| Formula | Space group | Case | Theory | Remark | Result |
|---|---|---|---|---|---|
| V₁₀Ni₇MoO₂₀ | Pnnm, orthorhombic | 300 K | ML-r2SCAN+U | - | isotopically pure lattice thermal conductivity 16.9 W/(m K) |
| Al₂WN₄ | P4₂2₁2, tetragonal | Alᵢ diffusion, ion charge: 3, path: the easiest | ML-r2SCAN on a learned potential's paths | - | migration barrier 0.98 eV |
| SiO₂/HfO₂ (amorphous, oxide dipole layer with Ta/Lu = 75/25) | - | - | ML-r²SCAN | a learned potential made the glass; this method failed a lab check; the HfO2 is largely crystalline | threshold shift -0.084 V |
| La4PoTe3 | I4/mmm | (100) surface | an ML model of the study of adsorption in HSE06+D4 (starting from r2SCAN's structures) | - | adsorption energy of CO by HSE06+D4 -0.88 eV |